Estimates for ideal, clean interfaces

Within surrogate r2SCAN+rVV10, P4/mbm Nb3Si2(110) on Pnma LaYO3(100) (remark: this method failed a lab check: work of separation) is found to have a work of separation (WoS) of 2.01 J m-2.